Machine-learning estimates, not calculations

zinc-blende GaSb (F-43m), C on Ga's site next to a vacancy of Sb
functional: ML-estimated HSE06 hybrid DFT
association energy (> 0 is attractive) for neutral defects: 1.32 eV

alpha-GaN, Si_Ga–Beᵢ
functional: ML-predicted HSE06 hybrid DFT
association energy (> 0 is attractive) for p-type limit, EF = Ev: -0.97 eV